Surrogate-model predictions

compound & symmetry & case & functional & migration barrier [eV] \\
\hline
carbon (C) & #227 & Al_i diffusion, diamond-cubic, q = 0 & ML-predicted DFT (r2SCAN) & 1.6 \\
zirconia (ZrO2) & #137 & Cr_i diffusion, tetragonal, q = +1 & ML-estimated hybrid DFT (HSE06) & 2.24 \\
SiC & P63mc & P migration by the interstitial mechanism, 4H, charge +1 & ML-DFT (r2SCAN) & 1.58 \\
zinc oxide (ZnO) & #186 & Fe_i diffusion, wurtzite, q = +2 & surrogate hybrid DFT (HSE06) & 0.9 \\
titanium dioxide (TiO2) & #136 & Ni_i diffusion, rutile, q = +1 & ML-predicted DFT (r2SCAN) & 0.47 \\
YAG (Y3Al5O12) & #230 & Fe_i diffusion, garnet, q = +2 & ML-DFT (r2SCAN) & 0.76 \\
hafnium oxide (HfO2) & #14 & carbon–vacancy pair moving on the oxygen sublattice, monoclinic, q = +2 & surrogate hybrid DFT (HSE06) & 2.43 \\
nickel monosilicide (NiSi) & #62 & lutetium–vacancy pair moving on the nickel sublattice, orthorhombic & ML-DFT (r2SCAN) & 2.53 \\
Cu2O & Pn-3m & Hf migration by the interstitial mechanism, cuprite, charge +4 & ML-DFT (r2SCAN) & 1.07 \\
ZnS & F-43m & As migration by the interstitial mechanism, zinc-blende, charge +1 & ML-estimated DFT (r2SCAN) & 0.72 \\
zinc telluride (ZnTe) & #216 & lutetium–vacancy pair moving on the zinc sublattice, zinc-blende, q = -1 & ML-predicted DFT (r2SCAN) & 1.47 \\
cadmium telluride (CdTe) & #216 & Pd_i diffusion, zinc-blende, q = +1 & ML-predicted DFT (r2SCAN) & 0.35 \\
ZnSe & F-43m & P migration by the vacancy mechanism, zinc-blende, on Zn's site, paired with a vacancy of Zn, charge -1 & surrogate DFT (r2SCAN) & 1.9 \\
calcium fluoride (CaF2) & #225 & sulfur–vacancy pair moving on the fluorine sublattice, fluorite-type, q = -2 & ML-predicted DFT (r2SCAN) & 2.68 \\
gallium oxide (Ga2O3) & #12 & arsenic–vacancy pair moving on the gallium sublattice, β-phase, q = -3 & surrogate DFT (r2SCAN) & 2.7 \\
lanthanum aluminate (LaAlO3) & #167 & Au_i diffusion, rhombohedral, q = -1 & ML-estimated DFT (r2SCAN) & 1.17 \\
BAs & F-43m & Pd migration by the interstitial mechanism, zinc-blende, charge 0 & ML-estimated DFT (r2SCAN) & 1.11 \\
silica (SiO2) & #154 & Br_i diffusion, α-quartz, q = +3 & ML-DFT (r2SCAN) & 0.85 \\